Estimated by a model fitted to DFT

{"formula": "Sr(10-11) (P63/mmc) grown on Fe3C(010) (Pnma)", "xc": "ML-r2SCAN+rVV10", "work of separation [J/m²]": 1.8}
{"formula": "Ir(001) bonded to YAlO3(001)", "xc": "ML-r2SCAN+rVV10", "remark": "this method failed a lab check: a work of adhesion's change between two substrates", "work of separation [J/m²]": 1.91}